Estimated by a model fitted to DFT

- Fm-3m DyH2(111) on Cmcm CaPtO3(010): ML-estimated r²SCAN+rVV10 (remark: this method failed a lab check: work of separation) work of separation 4.2 J/m²
- monoclinic TaSb2(001) on orthorhombic Zr3AlN(010): ML-estimated r²SCAN+rVV10 work of separation 3.3 J/m²
- P4/mmm TiAl(001) on P63mc CuI(0001)B: ML-estimated r²SCAN+rVV10 (remark: this method failed a lab check: work of separation) work of separation 1.9 J/m²
- hexagonal Ti2InN(0001) on orthorhombic BaAg2(011): ML-estimated r²SCAN+rVV10 work of separation 2.1 J/m²